Estimates for ideal, clean interfaces

Within ML-predicted r2SCAN+rVV10, Fm-3m Co (111)/P2_1/m V2O5 (001) (remark: this method failed a lab check: work of separation) is found to have a work of separation W_sep of 1.73 J m-2.
Within ML-predicted r2SCAN+rVV10, I4/mmm WSi2 (101)/I4/mmm Ba2ZnN2 (101) (remark: this method failed a lab check: work of separation) is found to have a work of separation W_sep of 0.82 J m-2.
P4_132 Ta3Al2C (100)/Fm-3m Cs2SnCl6 (100) was studied in ML-predicted r2SCAN+rVV10 (remark: this method failed a lab check: work of separation), where its work of separation W_sep equals 0.66 J m-2.
Fm-3m Co2FeAl(110) on P4/mmm TaRu(111) was studied in ML-predicted r2SCAN+rVV10, where its work of separation W_sep equals 4.41 J m-2.